Output of a DFT surrogate for possibly hypothetical materials (not first-principles results):

compound, method, remark, per-atom formation energy [eV atom⁻¹]
a-Zr0.63Ba0.37O1.63, ML-r2SCAN+rVV10, a learned potential made the glass, -3.5
Co0.79Ni0.21 amorphous alloy, ML-r2SCAN, a learned potential made the glass, 0.1
a-Zn0.49Sn0.28Ge0.23O1.51, ML-r2SCAN+rVV10, a learned potential made the glass, -1.7
amorphous B88Fe12 oxide, ML-r2SCAN+rVV10, a learned potential made the glass, -2.5
a-Sb0.49As0.37Te0.14, ML-r2SCAN+rVV10, a learned potential made the glass, 0.1
a-Si0.53Al0.3Ti0.17O1.85, ML-r2SCAN+rVV10, a learned potential made the glass, -3.1
amorphous Hf0.39La0.31Zr0.3O0.74N0.74, ML-r2SCAN+rVV10, a learned potential made the glass, -2.7
a-Hf0.71Si0.22Ti0.07Ox, ML-r2SCAN+rVV10, a learned potential made the glass, -3.5
a-Al0.34La0.31Sr0.2Hf0.15O1.48, ML-r2SCAN+rVV10, a learned potential made the glass, -3.5
"amorphous boron-carbon-nitrogen-hydrogen (62 at.% B, 20 at.% C, 15 at.% N and 3 at.% H, ρ = 2.817 g/cm³)", ML-r2SCAN+rVV10, a learned potential made the glass, 0.0
a-As0.55Pb0.37La0.08, ML-r2SCAN+rVV10, a learned potential made the glass, -0.3
amorphous Si67Sc17Ca16, ML-r2SCAN, a learned potential made the glass, -0.2
Y0.43Co0.33Ta0.24 amorphous alloy, ML-r2SCAN, a learned potential made the glass, 0.1
a-Se0.79Te0.13Ge0.08, ML-r2SCAN+rVV10, a learned potential made the glass, 0.0
amorphous zirconium hafnium oxynitride (Zr0.91Hf0.09O0.8N0.8), ML-r2SCAN+rVV10, a learned potential made the glass, -2.6
a-Si0.62Y0.28B0.1O1.81, ML-r2SCAN+rVV10, a learned potential made the glass, -3.2
a-Sb0.37Sn0.37Te0.26, ML-r2SCAN+rVV10, a learned potential made the glass, 0.0
amorphous Y47Zr40Al13 oxide, ML-r2SCAN+rVV10, a learned potential made the glass, -3.7
amorphous Ti38Hf36Ba26 oxide, ML-r2SCAN+rVV10, a learned potential made the glass, -3.5
a-Lu0.44Hf0.31Nb0.17Si0.08O1.86, ML-r2SCAN+rVV10, a learned potential made the glass, -3.5
a-Se0.46Sn0.38Ge0.16, ML-r2SCAN+rVV10, a learned potential made the glass, -0.2
a-Ta0.58Bi0.22Nb0.2O2.28, ML-r2SCAN+rVV10, a learned potential made the glass, -2.7
amorphous Nb52Ta48 oxide, ML-r2SCAN+rVV10, a learned potential made the glass, -2.9
a-Te0.64In0.34Ta0.02, ML-r2SCAN+rVV10, a learned potential made the glass, -0.3